{"compound": "monoclinic Ba₇PbBe₄Pd₇S₂₆", "space_group": "Cm", "method": "ML-DFT-LDA", "predicted bandgap energy [eV]": 0.60}
{"compound": "monoclinic KCuCO₃", "space_group": "C2/m", "method": "ML-r2SCAN meta-GGA", "shear modulus μ [GPa]": 13.1}